These calculated values have been blurred a little, so none is exact

With approximate HSE06, we obtain for the Hf_Al–Zr_Al complex in α-Al2O3 a pair binding energy for Hf_Al^0 + Zr_Al^0 ⇌ (Hf_Al–Zr_Al)^0 (energy cost of separating the pair) of 1.56 eV.

Calculations on Ni_i diffusion in CdTe (net charge 0) with approximate r2SCAN (remark: The lowest form's or the saddle's largest moves, in the smaller cell and then in HSE06, add up to over 0.8 Å, so HSE06's value is less sure) yield an E_mig for 3D diffusion of 0.42 eV.

Calculations on the Y_Zr–Y_Zr complex in monoclinic ZrO2 with approximate HSE06 yield a pair binding energy for neutral defects (energy cost of separating the pair) of 1.6 eV.

Calculations on the In_Ga–Te_As complex in GaAs with approximate HSE06 yield a pair binding energy for n-type limit, E_F = E_c (energy cost of separating the pair) of 0.11 eV.

With approximate HSE06, we obtain for the Ca_Al–Sc_Al complex in AlN a pair binding energy for neutral defects (energy cost of separating the pair) of 0.2 eV.

Calculations on interstitial vanadium diffusion in rutile TiO2 (P42/mnm, tetragonal) (net charge +5) with approximate HSE06 (remark: In r2SCAN a form with the displaced host atom further from the guest, or the host further rearranged, lies up to 0.3 eV below the lowest compact form) yield a migration barrier height along [0 0 1] of 0.2 eV.

Calculations on Se on S's site next to Ti on Mo's site in 2H-MoS2 (P63/mmc) with approximate HSE06 yield a (−/0) CTL above the VBM of -0.11 eV.

Calculations on the Ga_Hf–Y_Zr complex in HfZrO4 (Pc, monoclinic) (ordered alloy structure) with approximate HSE06 yield a pair binding energy for neutral defects (energy cost of separating the pair) of 1.31 eV.

Calculations on the N_O–H_i complex in baddeleyite-type HfO2 with approximate HSE06 (remark: the host may rearrange around N_O–H_i(+6); N_O–H_i(+6) may not be converged; the host may rearrange around N_O–H_i(+5); N_O–H_i(+5) may not be converged) yield a (5+/6+) CTL above the VBM of 0.27 eV.

Calculations on the B_Si–Va_N complex in Si2N2O (Cmc21, orthorhombic) with approximate HSE06 (remark: B_Si–v_N can rearrange into a lower defect) yield a (2−/0) CTL above the VBM of 5.19 eV.

With approximate HSE06, we obtain for the Li_Ga–N_O complex in beta-Ga2O3 (C2/m, monoclinic) a pair binding energy for Li_Ga^2- + N_O^0 ⇌ (Li_Ga–N_O)^2- (energy cost of separating the pair) of -0.48 eV.

With approximate HSE06, we obtain for Mg migration by the interstitial mechanism in ZrSiO4 (I41/amd) (zircon-type, charge +2) a migration barrier height along [0 0 1] of 0.54 eV.

Calculations on the Va_C–Va_C complex in β-SiC with approximate HSE06 yield a pair binding energy for Va_C^+ + Va_C^2+ ⇌ (Va_C–Va_C)^3+ (energy cost of separating the pair) of 0.16 eV.

Calculations on B migration by the interstitial mechanism in SiO2 (P3221) (α-quartz, charge +3) with approximate r2SCAN yield a migration barrier height along [0 0 1] of 0.6 eV.

Calculations on the Y_La–O_i complex in hexagonal La2O3 (P-3m1, trigonal) with approximate HSE06 yield a (2−/0) CTL above the VBM of 2.79 eV.

Calculations on interstitial vanadium diffusion in bulk 2H-WSe2 (P63/mmc, hexagonal) (doubly positive, unpaired electrons: 3) with approximate HSE06 (remark: r2SCAN's barrier changed by -0.15 eV from the smaller supercell to the larger, so it may not be converged in the cell's size; In r2SCAN, at the lowest form or the saddle, the supercell's whole layers have slid past each other by 0.3 Å, which one atom in a real crystal can't cause, so the real barrier may differ) yield an E_m in the (0 0 1) plane of 0.91 eV.